Surrogate-model predictions

Calculations on the C-Zr pair (C_{O}–Zr_{Al}) in rhombohedral lanthanum aluminum oxide with ML-hybrid DFT (HSE06) yield an E_bind for (C_{O}-Zr_{Al}) (q = +5) formed from C_{O} (q = +4) + Zr_{Al} (q = +1) (> 0 is attractive) of -0.48 eV. Calculations on Cd on Al's site next to Sc on Al's site in α-Al2O3 (space group R-3c) with ML-estimated hybrid DFT (HSE06) yield an E_bind for p-type limit, EF = Ev (> 0 is attractive) of 0.03 eV. With ML-hybrid DFT (HSE06), we obtain for the vacancy-Cl pair (V_{In}–Cl_{i}) in zinc-blende indium(III) phosphide an E_bind for (V_{In}-Cl_{i}) (q = -2) formed from V_{In} (q = -2) + Cl_{i} (q = 0) (> 0 is attractive) of 2.05 eV. Calculations on the O-Zn pair (O_{Sb}–Zn_{Ga}) in zinc-blende gallium(III) antimonide with ML-hybrid DFT (HSE06) yield an E_bind for (O_{Sb}-Zn_{Ga}) (q = -2) formed from O_{Sb} (q = -1) + Zn_{Ga} (q = -1) (> 0 is attractive) of 0.1 eV. With surrogate hybrid DFT (HSE06), we obtain for the B-Ta pair (B_{Ca}–Ta_{Ca}) in α-calcium difluoride an E_bind for (B_{Ca}-Ta_{Ca}) (q = -1) formed from B_{Ca} (q = -1) + Ta_{Ca} (q = 0) (> 0 is attractive) of 1.72 eV. With ML-hybrid DFT (HSE06), we obtain for the N-Pd pair (N_{Si}–Pd_{Si}) in diamond cubic elemental silicon (space group Fd-3m) an E_bind for p-type limit, EF = Ev (> 0 is attractive) of 1.09 eV. Calculations on the F-Mg pair (F_{C}–Mg_{Si}) in 4H-carborundum (space group P63mc) with ML-hybrid DFT (HSE06) yield an E_bind for neutral defects (> 0 is attractive) of 5.74 eV. With ML-predicted hybrid DFT (HSE06), we obtain for As on O's site next to Zn on Ga's site in InGaZnO4 (space group P2/m) (an ordered alloy) an E_bind for (As_{O}-Zn_{Ga}) (q = +5) formed from As_{O} (q = +5) + Zn_{Ga} (q = 0) (> 0 is attractive) of 2.67 eV. Calculations on interstitial Be next to interstitial H in α-quartz SiO2 (space group P3221) with ML-hybrid DFT (HSE06) yield an E_bind for (Be_{i}-H_{i}) (q = +3) formed from Be_{i} (q = +2) + H_{i} (q = +1) (> 0 is attractive) of -1.71 eV. Calculations on In on As's site next to interstitial N in CuAu-I ordered InGaAs2 (space group P-4m2) (an ordered alloy) with ML-hybrid DFT (HSE06) yield an E_bind for (In_{As}-N_{i}) (q = +1) formed from In_{As} (q = 0) + N_{i} (q = +1) (> 0 is attractive) of 1.06 eV. Calculations on the Mg-W pair (Mg_{Ga}–W_{Ga}) in monoclinic gallia with ML-estimated hybrid DFT (HSE06) yield an E_bind for neutral defects (> 0 is attractive) of 3.22 eV. With surrogate hybrid DFT (HSE06), we obtain for the Ta-W pair (Ta_{Hf}–W_{Hf}) in monoclinic hafnium dioxide an E_bind for (Ta_{Hf}-W_{Hf}) (q = +1) formed from Ta_{Hf} (q = +1) + W_{Hf} (q = 0) (> 0 is attractive) of 0.06 eV.